# Output of a DFT surrogate for real and hypothetical materials

ZnP2O6 [C2/c], Cl on O's site, in the growth that favours it most by ML-r2SCAN with HSE06 band edges (remark: further charges may be stable) -> formation energy for EF in the middle of the band gap 1.61 eV
W2SeS3 [Pm], N on S's site, in the growth that favours it most by ML-r2SCAN+rVV10 with HSE06 band edges (remark: further charges may be stable) -> formation energy for EF in the middle of the band gap 0.79 eV
triclinic Cs2PbO2 [P-1, no. 2], carbon substitutional on oxygen by an ML model of the study of a defect (r2SCAN+rVV10, against HSE06's band edges) (remark: further charges may be stable) -> ΔHf of the defect at EF = E_VBM + Eg/2 in its most favorable growth limit 5.61 eV
rhombohedral Ba6SnNb4O18 [R-3m, no. 166], vacant barium site, at the allowed chemical potentials that minimize its formation energy by ML-r2SCAN with HSE06 band edges (remark: further charges may be stable) -> formation energy for EF in the middle of the band gap 0.92 eV
monoclinic Ca2HgTe3 [Cc, no. 9], mercury on the calcium site, at the allowed chemical potentials that minimize its formation energy by ML-r2SCAN+rVV10 with HSE06 band edges (remark: further charges may be stable) -> formation energy for EF in the middle of the band gap 0.05 eV
hexagonal LaTa3O9 [P6_3/m, no. 176], vacant lanthanum site, at the allowed chemical potentials that minimize its formation energy by ML-r2SCAN with HSE06 band edges (remark: further charges may be stable) -> formation energy for EF in the middle of the band gap 2.24 eV
tetragonal SrAtF [P4/nmm, no. 129], vacant astatine site, at the allowed chemical potentials that minimize its formation energy by ML-r2SCAN with HSE06 band edges (remark: further charges may be stable) -> formation energy for EF in the middle of the band gap -0.06 eV
tetragonal Hg2SiSe4 [P-42m, no. 111], selenium interstitial, at the allowed chemical potentials that minimize its formation energy by ML-r2SCAN+rVV10 with HSE06 band edges (remark: further charges may be stable) -> formation energy for EF in the middle of the band gap 1.23 eV
SrMg3SiN4 [I41/a], La on Sr's site, in the growth that favours it most by ML-r2SCAN with HSE06 band edges (remark: further charges may be stable) -> formation energy for EF in the middle of the band gap -0.38 eV
Zn12SnGe5O24 [P1], Al on Ge's site, in the growth that favours it most by ML-r2SCAN with HSE06 band edges (remark: further charges may be stable) -> formation energy for EF in the middle of the band gap 1.17 eV
BiNbO4 [P-1], S on O's site, in the growth that favours it most by ML-r2SCAN with HSE06 band edges (remark: further charges may be stable) -> formation energy for EF in the middle of the band gap 2.07 eV
Ge8S7Se [R3m], Se on S's site, in the growth that favours it most by ML-r2SCAN+rVV10 with HSE06 band edges (remark: further charges may be stable) -> formation energy for EF in the middle of the band gap -0.02 eV
tetragonal hafnium titanate (HfTiO4) [I4_1/a, no. 88], fluorine substitutional on oxygen, at the allowed chemical potentials that minimize its formation energy by ML-r2SCAN with HSE06 band edges (remark: further charges may be stable) -> formation energy for EF in the middle of the band gap -0.92 eV
rhombohedral Ba4Zn4Ge19 [R3c, no. 161], phosphorus substitutional on germanium by an ML model of the study of a defect (r2SCAN, against HSE06's band edges) (remark: further charges may be stable) -> ΔHf of the defect at EF = E_VBM + Eg/2 in its most favorable growth limit 0.27 eV
monoclinic Ca2P2Te6 [P2_1/c, no. 14], vacant calcium site, at the allowed chemical potentials that minimize its formation energy by ML-r2SCAN with HSE06 band edges (remark: further charges may be stable) -> formation energy for EF in the middle of the band gap 0.68 eV
anticotunnite sodium monosulfide, sulfur on the sodium site, at the allowed chemical potentials that minimize its formation energy by ML-r2SCAN with HSE06 band edges (remark: further charges may be stable) -> formation energy for EF in the middle of the band gap 1.43 eV